ML estimates.

ML-r²SCAN+rVV10 run on K3AgTe2 [R-3c] finished: hole mass = 4.9 m_e
ML-r²SCAN+rVV10 run on monoclinic LiAl(BO3)(OH)·H2O [Cc] finished: hole mass = 8.1 m_e
ML-r²SCAN+rVV10 run on orthorhombic As2F15PPb [Fdd2] finished: hole mass = 6.1 m_e
ML-DFT (r2SCAN) run on triclinic As3Na40P21Ti8 [P1] finished: hole mass = 5.2 m_e
ML-r²SCAN+rVV10 run on RbHSO5·H2O [C2/c] finished: hole mass = 20.0 m_e
ML-r²SCAN+rVV10 run on rhombohedral F6GaHg3 [R-3m] finished: hole mass = 1.70 m_e
ML-r²SCAN+U run on monoclinic MnO5S [C2/c] finished: hole mass = 1.98 m_e
ML-r²SCAN+rVV10 run on tetragonal F5H4Li [I4/m] finished: hole mass = 9.1 m_e
ML-DFT (r2SCAN) run on triclinic Ba3Li4O23Si6Ti3 [P-1] finished: hole mass = 10.1 m_e
ML-r²SCAN+rVV10 run on monoclinic KTb(N2O4)(SO4)·H2O [P2_1/c] finished: hole mass = 18.7 m_e
ML-r²SCAN+rVV10 run on C7H9Br4NTi [Aea2] finished: hole mass = 4.4 m_e
ML-DFT (r2SCAN) run on SrCaGdCeO6 [Pccn] finished: hole mass = 3.5 m_e